Neural-network predictions for materials that may not exist (not simulated directly)

Q: What does ML-DFT (r2SCAN) give for Rb2GeBr4 in P21/m, No. 11?
A: The modulus of rigidity (G) is 4.72 GPa.

Task: estimate the ML-DFT (r2SCAN) result for VGa13 in C2/m, No. 12.
Answer: modulus of rigidity (G) 29.8 GPa

Task: estimate the ML-DFT (r2SCAN) result for Pd2AuAl in I4/mmm, No. 139.
Answer: modulus of rigidity (G) 51 GPa

Task: estimate the ML-r2SCAN+rVV10 result for RbH2S3 in P1, No. 1.
Answer: modulus of rigidity (G) 5.0 GPa

Task: estimate the ML-DFT (r2SCAN) result for Mg2Ti5MnN8 in Immm, No. 71.
Answer: modulus of rigidity (G) 183 GPa

Q: What does ML-DFT (r2SCAN) give for NaCd in P4/mmm, No. 123?
A: The modulus of rigidity (G) is 11.6 GPa.

Task: estimate the ML-DFT (r2SCAN) result for Ni2IrCu in R-3m.
Answer: modulus of rigidity (G) 103 GPa

Task: estimate the ML-DFT (r2SCAN) result for Y3TlN in Pm-3m, No. 221.
Answer: modulus of rigidity (G) 70 GPa

Q: What does ML-DFT (r2SCAN) give for Np2O2F3 in C2/c, No. 15?
A: The modulus of rigidity (G) is 54 GPa.

Task: estimate the ML-DFT (r2SCAN) result for V2GaPd15Se6O4 in Fd-3m.
Answer: modulus of rigidity (G) 33.4 GPa

Q: What does ML-r2SCAN+rVV10 give for La3YSbTe4As3 in Cmm2, No. 35?
A: The modulus of rigidity (G) is 31.0 GPa.

Q: What does ML-r2SCAN+rVV10 give for Cr4Si3 in C2/m?
A: The modulus of rigidity (G) is 113 GPa.